# Values estimated by a neural network for real and hypothetical materials (not first-principles results)

| Crystal | Space group | System | Theory | Remark | Result |
|---|---|---|---|---|---|
| Zr<sub>3</sub>O<sub>3</sub>N<sub>2</sub> | #8 | vanadium-on-zirconium substitution | ML-r2SCAN with HSE06 band edges | further charges may be stable | (1-/0) acceptor level above the valence band 2.31 eV |
| amorphous S67Si19Zr14 oxide | - | - | ML-r2SCAN+rVV10 | a learned potential made the glass | formation energy per atom -2.23 eV per atom |
| Ag2Pd2O7 | Fd-3m | - | ML-r2SCAN | - | formation enthalpy -0.25 eV per atom |
| CaSrI<sub>4</sub> | #13 | lithium-on-calcium substitution (LiCa) | ML-DD-RSH-CAM | further charges may be stable | (1-/0) acceptor level above the valence band 1.44 eV |
| K<sub>3</sub>CsAs<sub>2</sub>O<sub>5</sub> | #8 | hydrogen interstitial (H<sub>i</sub>) | an ML model of the study of a defect (r2SCAN, against HSE06's band edges) | further charges may be stable | E<sub>f</sub>(defect) at E<sub>F</sub> = (E<sub>V</sub> + E<sub>C</sub>)/2 for the most favorable chemical potentials 1.27 eV |
| Al<sub>4</sub>Ti<sub>5</sub>Hf<sub>2</sub>N<sub>4</sub> | #160 | (0001) facet | ML-r2SCAN | - | work function φ 4.18 eV |
| Bi<sub>4</sub>BaO<sub>6</sub>Br<sub>2</sub> | #139 | - | ML-r2SCAN+rVV10 | - | shear modulus G 29.7 GPa |
| Zn<sub>3</sub>CuY<sub>4</sub> | #123 | neutral vacancy on the zinc sublattice (VZn), Zn-rich | ML-r2SCAN | - | defect formation energy 1.37 eV |
| H<sub>4</sub>Sr<sub>3</sub>Si<sub>2</sub>N<sub>6</sub> | #12 | (11-1) facet | ML-r2SCAN | - | IP 3.29 eV |
| RhCo<sub>2</sub>Zr<sub>6</sub> | #71 | (110) facet | ML-r2SCAN | - | work function φ 3.71 eV |
| In<sub>0.4375</sub>Ga<sub>0.5625</sub>As<sub>0.1875</sub>P<sub>0.8125</sub>/Ga<sub>0.8125</sub>Al<sub>0.1875</sub>P interface on InP(110) | - | - | ML-HSE06 + SOC | this method failed a lab check | hole barrier from In<sub>0.4375</sub>Ga<sub>0.5625</sub>As<sub>0.1875</sub>P<sub>0.8125</sub> into Al<sub>0.1875</sub>Ga<sub>0.8125</sub>P -0.01 eV |
| NbCu<sub>3</sub>Te<sub>2</sub>Se<sub>2</sub> | #35 | - | ML-r2SCAN+rVV10 | - | formation enthalpy -0.45 eV per atom |
| Cr<sub>2</sub>Ti<sub>3</sub>Ta<sub>3</sub>Sc<sub>2</sub>N<sub>5</sub> | #156 | - | ML-HSE06 | - | predicted E<sub>g</sub> 0.00 eV |
| CoP<sub>2</sub>O<sub>6</sub> | #15 | - | ML-r2SCAN | - | static dielectric constant κ 6.11 |
| Si in the Ni matrix (T = 600 K) | - | - | ML-r2SCAN | - | free energy of solute segregation to grain boundaries -0.40 eV |
| C<sub>14</sub>H<sub>8</sub>Cl<sub>2</sub>InO<sub>4</sub> | #14 | - | ML-HSE06 | - | predicted E<sub>g</sub> 3.11 eV |
| Pt<sub>5</sub>Ga<sub>3</sub>/diamond(111) Schottky contact | - | - | ML-r2SCAN | - | specific interfacial energy 3.43 J/m^2 |
| V<sub>2</sub>ScSbO<sub>8</sub> | #5 | - | ML-r2SCAN | - | ε<sub>elec</sub> from r2SCAN 4.45 |
| Ga<sub>2</sub>Au<sub>6</sub>BaGe<sub>2</sub> | #2 | (2-21) facet | ML-RPBE | - | adsorption energy of atomic nitrogen at the GGA-RPBE level 0.88 eV |
| Sr2BiCrO6 | C2/m | (001) surface, from the bulk band edges | ML-r2SCAN | - | IP 3.40 eV |
| YC<sub>2</sub>/β-Ga<sub>2</sub>O<sub>3</sub>(-201) Schottky contact | - | - | ML-r2SCAN | - | specific interfacial energy -2.93 J/m^2 |
| amorphous Hf<sub>13.87</sub>Ge<sub>8.01</sub>W<sub>8.01</sub>Al<sub>0.92</sub>O<sub>69.18</sub> | - | - | ML-r2SCAN | a learned potential made the glass | static relative permittivity ε<sub>r</sub> 11.4 |
| Ga<sub>0.8125</sub>Al<sub>0.1875</sub>N/In<sub>0.0625</sub>Al<sub>0.1875</sub>Ga<sub>0.75</sub>N interface on GaN(0001) | - | - | ML-HSE06 + SOC | this method failed a lab check | hole barrier from Al<sub>0.1875</sub>Ga<sub>0.8125</sub>N into In<sub>0.0625</sub>Al<sub>0.1875</sub>Ga<sub>0.75</sub>N -0.09 eV |
| MgZr<sub>7</sub>C<sub>4</sub>Tl<sub>2</sub>H<sub>4</sub> | #119 | - | ML-r2SCAN | - | formation enthalpy -0.68 eV per atom |